crystal & symmetry & theory & interband ε$_{2}$ at 0.75 eV \\
\hline
AuCu3-type Tl$_{3}$Tb & - & ML-r2SCAN & 55 \\
orthorhombic SrCa$_{3}$CoP$_{4}$Rh$_{3}$ & Pmm2 & ML-r2SCAN & 24.8 \\